Estimates for ideal, clean interfaces

[ML-predicted r2SCAN+rVV10] interface between Cr(110) and zircon-structured HfSiO4(100) (remark: this method failed a lab check: a work of adhesion's change between two substrates): work of separation = 1.3 J/m²
[ML-predicted r2SCAN+rVV10] CoGe2(111) (Cmce)/Cr3C2(001) (Pnma) stack: work of separation = 3.59 J/m²
[ML-predicted r2SCAN+rVV10] Be(10-11) (P63/mmc)/NbTe4(111) (P4/mcc) stack: work of separation = 1.22 J/m²
[ML-predicted r2SCAN+rVV10] V3Sb(100) (Pm-3n)/Mo3Ge(111) (Pm-3n) stack: work of separation = 4.65 J/m²
[ML-predicted r2SCAN+rVV10] R-3m Bi(01-12) on Pm-3m BaSnO3(100) (remark: this method failed a lab check: work of separation): work of separation = 0.71 J/m²
[ML-predicted r2SCAN+rVV10] InGaP2(112) (P-4m2) [zincblende (110)]/CuInS2(110) (I-42d) stack: work of separation = 1.55 J/m²
[ML-predicted r2SCAN+rVV10] P-31c Ti3O(0001) on P-3m1 Ni2In3(10-10): work of separation = 3.86 J/m²
[ML-predicted r2SCAN+rVV10] Fm-3m Ca(100) on R-3m MgB9N(0001) (remark: this method failed a lab check: work of separation): work of separation = 1.47 J/m²
[ML-predicted r2SCAN+rVV10] Cs2TeCl6(100) (Fm-3m)/SiC(111)A (F-43m) stack: work of separation = 0.53 J/m²
[ML-predicted r2SCAN+rVV10] P6/mmm ScB2(11-20) on Fm-3m Cu(100): work of separation = 3.45 J/m²
[ML-predicted r2SCAN+rVV10] interface between NiAl(110) and GeO2(0001) (quartz type) (remark: this method failed a lab check: a work of adhesion's change between two substrates): work of separation = 0.46 J/m²
[ML-predicted r2SCAN+rVV10] Ir2Si(001) (Pnma)/TiB(101) (Pnma) stack: work of separation = 5.38 J/m²
[ML-predicted r2SCAN+rVV10] Ra(100) (Im-3m)/SrCO3(101) (Pnma) stack (remark: this method failed a lab check: work of separation): work of separation = 0.6 J/m²
[ML-predicted r2SCAN+rVV10] I4/mmm TiAl3(001) on Pm-3m PbTiO3(110) (remark: this method failed a lab check: work of separation): work of separation = 2.22 J/m²
[ML-predicted r2SCAN+rVV10] Ba3P2O8(0001) (R-3m)/BeSiN2(100) (Pna21) stack: work of separation = 1.46 J/m²
[ML-predicted r2SCAN+rVV10] Rh(110) (Fm-3m)/Pd16S7(110) (I-43m) stack: work of separation = 3.69 J/m²
[ML-predicted r2SCAN+rVV10] K(110) (Im-3m)/HoTl(111) (Pm-3m) stack: work of separation = 0.87 J/m²
[ML-predicted r2SCAN+rVV10] Fm-3m Cu(111) on Im-3m Fe(100): work of separation = 3.25 J/m²
[ML-predicted r2SCAN+rVV10] Pm-3m TbZn(111) on F-43m AlSb(111)B (remark: this method failed a lab check: work of separation): work of separation = 2.39 J/m²
[ML-predicted r2SCAN+rVV10] LaGa2(0001) (P6/mmm)/Ni3P(110) (I-4) stack: work of separation = 2.66 J/m²
[ML-predicted r2SCAN+rVV10] LaPb3(110) (Pm-3m)/Ta5Si3(110) (I4/mcm) stack: work of separation = 2.48 J/m²
[ML-predicted r2SCAN+rVV10] VTc(110) (Pm-3m)/Ru2Si(010) (Pnma) stack: work of separation = 5.83 J/m²
[ML-predicted r2SCAN+rVV10] P21/m Pt6Si5(001) on Pm-3n Nb3Au(111): work of separation = 4.76 J/m²
[ML-predicted r2SCAN+rVV10] ZrMo2(110) (Fd-3m)/Ti2GaC(0001) (P63/mmc) stack: work of separation = 3.93 J/m²
[ML-predicted r2SCAN+rVV10] Mo3Te4(01-12) (R-3)/K2SnCl6(110) (Fm-3m) stack (remark: this method failed a lab check: work of separation): work of separation = 0.43 J/m²
[ML-predicted r2SCAN+rVV10] P63/mmc Hf(0001) on P212121 BaGeO3(001) (remark: this method failed a lab check: work of separation): work of separation = 1.5 J/m²
[ML-predicted r2SCAN+rVV10] RuO2(110) (P42/mnm)/HfSiS(001) (P4/nmm) stack: work of separation = 0.86 J/m²
[ML-predicted r2SCAN+rVV10] Fdd2 PtF4(100) on P-3m1 Ba5Nb4O15(0001): work of separation = 1.17 J/m²
[ML-predicted r2SCAN+rVV10] Ra(100) (Im-3m)/NaCl(100) (Fm-3m) stack (remark: this method failed a lab check: work of separation): work of separation = 0.19 J/m²
[ML-predicted r2SCAN+rVV10] Pm-3m NbRh3(100) on Pm-3m NdHg(100): work of separation = 4.18 J/m²
[ML-predicted r2SCAN+rVV10] MnIr(110) (P4/mmm)/Ar(111) (Fm-3m) stack (remark: this method failed a lab check: work of separation): work of separation = 0.24 J/m²
[ML-predicted r2SCAN+rVV10] P-6m2 ZrTe(10-10) on Aem2 Bi2TeO5(100) (remark: this method failed a lab check: work of separation): work of separation = 0.3 J/m²